compound; space group; functional; ionization potential (IP) [eV]
(1 0 1) CaGa₂SnN₄ surface; I4̄2m, No. 121; ML-r²SCAN; 4.06